ML-r²SCAN gives a (-111)-oriented surface of Ta₃MnAs₃RuO₁₆ in P-1, No. 2 an ionization energy of 5.36 eV. ML-r²SCAN gives a (011)-oriented surface of Ca₂LaMoO₅N in Immm, No. 71 an ionization energy of 4.83 eV. ML-r²SCAN gives a (100)-oriented surface of GeO₂ in C2/c, No. 15 an ionization energy of 8.39 eV. ML-r2SCAN+rVV10 gives the (11-20) surface of CsIO3 in R3m an ionization energy of 6.36 eV. ML-r²SCAN gives a (310)-oriented surface of Na₃Ca₂SbO₆ in C2/m, No. 12 an ionization energy of 4.46 eV. ML-r2SCAN+rVV10 predicts that the (110) surface of KRb2TlAt4 in P4/mmm has an ionization energy of 5.16 eV. ML-r²SCAN gives a (001)-oriented surface of CaZn₃Ga₂Se₄S₂ in P1, No. 1 an ionization energy of 5.61 eV. ML-r²SCAN predicts that a (100)-oriented surface of TlAl₃O₅ in Pnma, No. 62 has an ionization energy of 5.76 eV.